A fitted model's guesses for real and hypothetical materials.

Calculations on YSc2Sn6 (P6/mmm, hexagonal) with ML-r2SCAN meta-GGA yield an average interband ε₂ between 800 and 2500 nm of 47.4.
Calculations on Y3ZnIn3 (C2/m) with ML-r2SCAN meta-GGA yield an average interband ε₂ between 800 and 2500 nm of 33.2.
Calculations on Pd6Bi2NF (Fm-3m, cubic) with ML-r²SCAN+rVV10 yield an average interband ε₂ between 800 and 2500 nm of 27.9.
With ML-r2SCAN meta-GGA, we obtain for Au2V4TaNb2 (P-1) an average interband ε₂ between 800 and 2500 nm of 59.2.
With ML-r2SCAN meta-GGA, we obtain for Sr3In2Sn2 (Immm, orthorhombic) an average interband ε₂ between 800 and 2500 nm of 8.8.
With ML-r2SCAN meta-GGA, we obtain for BaNi2In3 (Cmcm, orthorhombic) an average interband ε₂ between 800 and 2500 nm of 32.7.
With ML-r2SCAN meta-GGA, we obtain for Cr4InZnC2 (P-6m2, hexagonal) an average interband ε₂ between 800 and 2500 nm of 34.0.
Calculations on HfRhSn (P-62m, hexagonal) with ML-r2SCAN meta-GGA yield an average interband ε₂ between 800 and 2500 nm of 15.0.